Surrogate-model predictions for possibly hypothetical materials (not first-principles results)

formula & method & remark & valence offset (film less substrate) [eV] \\
\hline
Cmcm Sr2Ta2O7(010) on F-43m TaRuSb(100) & ML-r2SCAN+rVV10 with HSE06 band edges & - & -3.53 \\
tetragonal La$_{2}$O$_{2}$Te (101)/rhombohedral InSe (0001) heterojunction & ML-r2SCAN+rVV10 with HSE06 band edges & - & 1.30 \\
rhombohedral RbLuSe$_{2}$ (10$\bar{1}$4)/rhombohedral Ga$_{2}$O$_{3}$ (0001) heterojunction, fit 2 & ML-r2SCAN+rVV10 with HSE06 band edges & - & 2.72 \\
rhombohedral Ba$_{2}$NF (10$\bar{1}$4)/cubic PbS (100) heterojunction & ML-r2SCAN+rVV10 with HSE06 band edges & - & -0.50 \\
P21212 As2SO6(001) on Pm-3m CsBr(100) & ML-r2SCAN+rVV10 with HSE06 band edges & - & -1.31 \\
tetragonal BaSrTi$_{2}$O$_{6}$ (100) [perovskite (110)]/cubic GaAs (110) heterojunction, fit 2 & ML-r2SCAN+rVV10 with HSE06 band edges & - & -3.39 \\
SiO$_{2}$ (110) [I$\bar{4}$2d]/tetragonal MnF$_{2}$ (101) heterojunction & ML-r2SCAN+rVV10 with HSE06 band edges & - & -2.37 \\
orthorhombic OsP$_{2}$ (001)/orthorhombic AgCuS (010) heterojunction & ML-r2SCAN+rVV10 with HSE06 band edges & - & -0.16 \\
cubic ZrO$_{2}$ (110)/C-type Dy$_{2}$O$_{3}$ (110) heterojunction & ML-r2SCAN+rVV10 with HSE06 band edges & 4f levels left out & 0.51 \\
Fdd2 Ag2O3(010) on P3221 SiO2(10-11), fit 2 & ML-r2SCAN+rVV10 with HSE06 band edges & - & 1.18 \\
Fm-3m KBr(100) on Pm-3m Ca3SnO(110) & ML-r2SCAN+rVV10 with HSE06 band edges & - & -5.60 \\
γ-KNO$_{3}$ (11$\bar{2}$0)/hexagonal MoTe$_{2}$ (0001) heterojunction & ML-r2SCAN+rVV10 with HSE06 band edges & - & -2.66 \\
orthorhombic GeSe (001)/cubic Y$_{2}$Ti$_{2}$O$_{7}$ (110) heterojunction & ML-r2SCAN+rVV10 with HSE06 band edges & - & 3.19 \\
I4/mmm Ca4Sb2O(001) on P4/nmm PbBrF(001) & ML-r2SCAN+rVV10 with HSE06 band edges & - & 3.30 \\
cubic Lu$_{2}$Ti$_{2}$O$_{7}$ (110)/orthorhombic Si$_{2}$CN$_{4}$ (100) heterojunction & ML-r2SCAN+rVV10 with HSE06 band edges & - & -1.11 \\
t-HfO$_{2}$ (100)/cubic GaN (110) heterojunction, fit 2 & ML-r2SCAN+rVV10 with HSE06 band edges & - & -1.69 \\
MoSi2-type OsAl$_{2}$ (110)/hexagonal BeO (10$\bar{1}$0) heterojunction & ML-r2SCAN+rVV10 with HSE06 band edges & - & 4.46 \\
cubic NaF (100)/cubic InP (100) heterojunction, fit 2 & ML-r2SCAN+rVV10 with HSE06 band edges & - & -4.82 \\
orthorhombic CaZrO$_{3}$ (010)/SiC (110) [F$\bar{4}$3m] heterojunction, fit 3 & ML-r2SCAN+rVV10 with HSE06 band edges & - & -2.46 \\
tetragonal Ba$_{2}$ZrO$_{4}$ (110)/monazite-type LaVO$_{4}$ (010) heterojunction & ML-r2SCAN+rVV10 with HSE06 band edges & - & 1.42 \\
rhombohedral Ge$_{4}$As$_{2}$Te$_{7}$ (0001)/orthorhombic LaAsTe (100) heterojunction & ML-r2SCAN+rVV10 with HSE06 band edges & - & -0.13 \\
α-ZnAl$_{2}$S$_{4}$ (111)/rhombohedral Sb$_{2}$Te$_{3}$ (0001) heterojunction & ML-r2SCAN+rVV10 with HSE06 band edges & - & -0.71 \\
tetragonal Ba$_{4}$As$_{2}$O (001)/tetragonal CuInS$_{2}$ (110) heterojunction & ML-r2SCAN+rVV10 with HSE06 band edges & - & 0.54 \\
P4/nmm Ba2OTe(001) on Pmn21 Al2MnSiSe4(110) & ML-r2SCAN+rVV10 with HSE06 band edges & - & 0.55 \\
cubic BaS (100)/cubic CaF$_{2}$ (110) heterojunction & ML-r2SCAN+rVV10 with HSE06 band edges & - & 4.49 \\
rhombohedral RbHoO$_{2}$ (0001)/cubic Si (110) heterojunction, fit 2 & ML-r2SCAN+rVV10 with HSE06 band edges & 4f levels left out & -0.27 \\
Pnma SrIn2O4(101) on P42/mnm MgF2(100) & ML-r2SCAN+rVV10 with HSE06 band edges & - & 3.38 \\
P4/nmm BiOBr(001) on I-42d ZnGeAs2(100) & ML-r2SCAN+rVV10 with HSE06 band edges & - & -2.98 \\
monoclinic Sc$_{2}$Si$_{2}$O$_{7}$ (110)/tetragonal CuBSe$_{2}$ (101) heterojunction & ML-r2SCAN+rVV10 with HSE06 band edges & - & -3.79 \\
cubic RuSi (110)/rhombohedral SrNiF$_{6}$ (11$\bar{2}$0) heterojunction & ML-r2SCAN+rVV10 with HSE06 band edges & - & 3.19 \\
cubic perovskite RbCaF$_{3}$ (100)/cubic GaN (100) heterojunction & ML-r2SCAN+rVV10 with HSE06 band edges & - & -4.69 \\
cubic antiperovskite Sr$_{3}$BiN (100)/monoclinic VS$_{4}$ (010) heterojunction & ML-r2SCAN+rVV10 with HSE06 band edges & - & 1.04 \\